Values estimated by a neural network for known or invented materials

La2RhN3 in Immm, (110) surface by ML-r2SCAN meta-GGA -> vacuum work function 3.4 eV
monoclinic As1 Sn1 Ti5 Zr1 in No. 4, (001) facet by ML-DFT (PBEsol) -> vacuum work function 3.8 eV